Surrogate-model predictions

estimated HSE06 gives In on Hf's site next to interstitial N in HfO2 [Pca21] a pair binding energy (> 0 is attractive) for E_F at the CBM of -0.09 eV.